Surrogate-model predictions

Q: What does surrogate HSE06 hybrid DFT give for Ge_i diffusion in bixbyite Y2O3 (Ia-3) (q=-2)?
A: The migration barrier is 1.33 eV.

Task: estimate the estimated r2SCAN meta-GGA result for As migration by the interstitial mechanism in Si (Fd-3m) (diamond-cubic, charge 0).
Answer: migration barrier 0.26 eV

Q: What does estimated r2SCAN meta-GGA give for vacancy-mediated nitrogen diffusion on the tellurium sublattice in zinc blende CdTe (F-43m) (q=+1)?
A: The migration barrier is 1.54 eV.

Task: estimate the ML-estimated HSE06 hybrid DFT result for N_i diffusion in zinc blende BAs (F-43m) (q=-3).
Answer: migration barrier 1.81 eV